entry: BaAsSe | ML-estimated Debye temperature θ_D | 160 K